1. Ge2W3S11 (space group P21/c, monoclinic): ML-r2SCAN+rVV10 electron mass (along c) 1.81 m_e
2. Y3FeGa2O9 (space group P-3m1): ML-r2SCAN+U electron mass (along c) 19.2 m_e